A fitted model's guesses for materials that may not exist (not simulated directly)

Calculations on ZnSc2O4 in Fd-3m with ML-r2SCAN yield a sub-gap reflectivity R of 0.116. With ML-r2SCAN and HSE06, we obtain for La$_{3}$CoGaS$_{7}$ in P6$_{3}$, no. 173 a sub-gap reflectivity R of 0.186. Calculations on ScMnS$_{3}$ in P6$_{3}$cm, no. 185 with ML-HSE06 yield a sub-gap reflectivity R of 0.260. With ML-HSE06, we obtain for Sr$_{2}$MgThS$_{5}$ in P1, no. 1 a sub-gap reflectivity R of 0.145. Calculations on BaAgIrF6 in P312 with ML-HSE06 yield a sub-gap reflectivity R of 0.0466. With ML-HSE06, we obtain for Rb$_{2}$Ba(SeO$_{4}$)$_{2}$ in R$\bar{3}$m, no. 166 a sub-gap reflectivity R of 0.0556. With ML-r2SCAN, we obtain for Rb$_{2}$Be$_{2}$BPO$_{5}$F$_{4}$ in C2/c, no. 15 a sub-gap reflectivity R of 0.0361. Calculations on SmAsO$_{4}$ in P2$_{1}$/c, no. 14 with ML-HSE06 yield a sub-gap reflectivity R of 0.089. With ML-r2SCAN and r2SCAN+rVV10, we obtain for Sr4GeAs4 in P42/nmc a sub-gap reflectivity R of 0.245. With ML-HSE06, we obtain for LiBSe$_{2}$ in C2/m, no. 12 a sub-gap reflectivity R of 0.137. With ML-r2SCAN and HSE06, we obtain for CaSrCu2O4 in Amm2 a sub-gap reflectivity R of 0.127. Calculations on LiUO$_{2}$(AsO$_{4}$) in P$\bar{1}$, no. 2 with ML-HSE06 yield a sub-gap reflectivity R of 0.071. Calculations on CuPtF$_{6}$ in R$\bar{3}$, no. 148 with ML-HSE06 yield a sub-gap reflectivity R of 0.075. With ML-r2SCAN and r2SCAN+rVV10, we obtain for AgBS2 in P-1 a sub-gap reflectivity R of 0.152. Calculations on Ca2MgHfS5 in Cmc21 with ML-HSE06 yield a sub-gap reflectivity R of 0.159. With ML-HSE06, we obtain for CuSc2(As2O7)2 in P-1 a sub-gap reflectivity R of 0.075.